# Properties predicted by machine learning for materials that may not exist (not calculations)

Sc4Ga3Ge [P21/c]; ML-r2SCAN; shear modulus: 53 GPa